Neither calculated nor measured, every value below is a machine-learned model's estimate of what the named method would find. Some random noise has been added.

For reference, the ML-predicted HSE06 neutral-pair binding energy for SiGe with Pd substituting for Ge sitting right next to one Na atom in an interstitial position is 1.76 eV.
The table lists the ML-predicted HSE06 neutral-interstitial binding energy for the Zr interstitial trapped by the vacancy-dopant cluster Te4V in germanium as 1.54 eV.
For an extra Cr atom between lattice sites next to a single La atom replacing Ge in SiGe, ordered as zinc blende (the real alloy is random), we find the ML-predicted HSE06 pairing energy (isolated neutral defects minus neutral pair, positive if bound) to be 2.1 eV.
For Ru at a site normally held by Ge and the Si monovacancy side by side in SiGe (remark: all defects neutral), the ML-predicted HSE06 binding energy is 2.0 eV.
In ML-predicted HSE06, the pair dissociation energy (energy needed to split the neutral pair into isolated neutral defects) associated with the Be-on-Si substitution paired with interstitial Ni at nearest-neighbour distance in SiGe, ordered as zinc blende (the real alloy is random) is about 1.85 eV.
For Ag substituting for Si immediately neighbouring Ge substituting for Si in silicon, the neutral-state binding energy at the ML-predicted HSE06 level of theory is 0.2 eV.
We consider SiGe, ordered as zinc blende (the real alloy is random) containing the Bi_Si substitutional defect and Fe substituting for Si as nearest neighbours, for which the ML-predicted HSE06 neutral binding energy (referenced to the two isolated neutral defects, positive if pairing is favoured) is 1.42 eV.
The ML-predicted HSE06 number for the pairing energy (isolated neutral defects minus neutral pair, positive if bound) of a single Br atom replacing Ge adjacent to Ru at a site normally held by Ge in SiGe (F-43m) is 1.6 eV.
Going by ML-predicted HSE06, the association energy (energy released on pairing, with all species neutral) for an interstitial Fe atom in the first coordination shell of Cu occupying one Ge site in germanium should be 1.44 eV.
At the ML-predicted HSE06 level, the complex binding energy (sum of the two neutral formation energies minus that of the neutral pair) for the first-neighbour pair formed by Sr on a host lattice site and substitutional Au in Si is 1.4 eV.
For the vacancy-dopant cluster Si4V in germanium with a single Pt interstitial attached, the neutral-interstitial binding energy at the ML-predicted HSE06 level of theory is 4.9 eV.
The ML-predicted HSE06 functional places the overall cluster binding energy (all species neutral, positive when more stable than the fully separated parts) for a vacancy decorated with two Be and one S on adjacent substitutional sites in silicon at 5.8 eV.
The entry for interstitial Cu trapped by a complex of one vacancy and three In on adjoining lattice sites in silicon records the ML-predicted HSE06 interstitial detachment energy (cost of moving the added interstitial far from the cluster, all species neutral) as about 1.2 eV.
The value we adopt for the ML-predicted HSE06 stepwise interstitial binding energy of an extra Co atom between lattice sites trapped by the dopant-decorated vacancy Sn3V in silicon (remark: all defects neutral) is 2.1 eV.
ML-predicted HSE06 puts the pairing energy (isolated neutral defects minus neutral pair, positive if bound) for the nearest-neighbour configuration of an extra Ag atom between lattice sites and the Cu-on-Ge substitution in SiGe (F-43m) at 1.9 eV.
The ML-predicted HSE06 prediction for the neutral-pair binding energy (positive when the pair is more stable than its separate neutral parts) of a complex of Sn occupying one Ge site and N at an interstitial site at nearest-neighbour separation in SiGe, ordered as zinc blende (the real alloy is random) is about 0.4 eV.
